Within ML-r2SCAN with HSE06 band edges, the v_O defect in SrCa(TiO3)2 [Pmc21] (remark: further charges may be stable) is found to have a (0/-) level relative to the valence band maximum of 3.85 eV.
Within ML-r2SCAN with HSE06 band edges, the N_Se defect in Cu2SiSe3 [Cc] (remark: further charges may be stable) is found to have a (0/-) level relative to the valence band maximum of 0.04 eV.
The Bi_Se defect in thallium bismuth selenide [R-3m] was studied in ML-r2SCAN+rVV10 with HSE06 band edges (remark: further charges may be stable), where its (0/-) level relative to the valence band maximum equals 0.05 eV.
Within ML-r2SCAN with HSE06 band edges, the O_i defect in lithium tantalum oxide Li7TaO6 [R3] (remark: further charges may be stable) is found to have a (0/-) level relative to the valence band maximum of 2.95 eV.
Within ML-DD-RSH-CAM, the Mg_Lu defect in lutetium trifluoride [R-3c] (remark: further charges may be stable) is found to have a (0/-) level relative to the valence band maximum of 3.92 eV.
The As_Se defect in zinc(II) selenide [F-43m] was studied in ML-r2SCAN with HSE06 band edges (remark: further charges may be stable), where its (0/-) level relative to the valence band maximum equals 0.72 eV.
Within ML-r2SCAN with HSE06 band edges, the H_i defect in Ba3Ta2O2(PO4)4 [P-1] (remark: further charges may be stable) is found to have a (0/-) level relative to the valence band maximum of 4.73 eV.
The As_Si defect in Li2SiAs2 [Ibam] was studied in ML-r2SCAN with HSE06 band edges (remark: further charges may be stable), where its (0/-) level relative to the valence band maximum equals 0.84 eV.